# Properties predicted by machine learning

We ran ML-r2SCAN+rVV10 on amorphous 93Ta2O5-7La2O3 (mol%) (remark: a learned potential made the glass) and found that its energy of formation is -3.08 eV per atom.

We ran ML-r2SCAN+rVV10 on a-La0.55Sc0.34Zr0.11O1.209N0.23 (remark: a learned potential made the glass) and found that its energy of formation is -3.37 eV per atom.

We ran ML-r2SCAN+rVV10 on a-Ge19As12Te55Se14 (remark: a learned potential made the glass) and found that its energy of formation is 0.03 eV per atom.

We ran ML-r2SCAN+rVV10 on a-Al0.78Ta0.22O0.824N0.597 (remark: a learned potential made the glass) and found that its energy of formation is -2.35 eV per atom.

When amorphous 88.9SiO2-11.1Sc2O3 (mol%) is calculated with ML-r2SCAN+rVV10 (remark: a learned potential made the glass), the energy of formation is -3.09 eV per atom.

We ran ML-r2SCAN+rVV10 on a-Ge37Sb26Se37 (remark: a learned potential made the glass) and found that its energy of formation is -0.03 eV per atom.

When amorphous 84.4GeO2-6.1Al2O3-5Ga2O3-4.4TiO2 (mol%) is calculated with ML-r2SCAN+rVV10 (remark: a learned potential made the glass), the energy of formation is -1.92 eV per atom.

We ran ML-r2SCAN+rVV10 on amorphous 79.2BaO-16.7SiO2-4.2Al2O3 (mol%) (remark: a learned potential made the glass) and found that its energy of formation is -3.08 eV per atom.

We ran ML-r2SCAN+rVV10 on a-Ti0.38Si0.35Hf0.27O0.8N0.8 (remark: a learned potential made the glass) and found that its energy of formation is -2.32 eV per atom.

When amorphous 59.2SiO2-19.7P2O5-17.6Na2O-3.5Al2O3 (mol%) is calculated with ML-r2SCAN+rVV10 (remark: a learned potential made the glass), the energy of formation is -2.71 eV per atom.

We ran ML-r2SCAN+rVV10 on a-Zr0.48Hf0.3Al0.22O1.672N0.145 (remark: a learned potential made the glass) and found that its energy of formation is -3.42 eV per atom.

When a-Si0.9P0.1O1.391N0.439 is calculated with ML-r2SCAN+rVV10 (remark: a learned potential made the glass), the energy of formation is -2.36 eV per atom.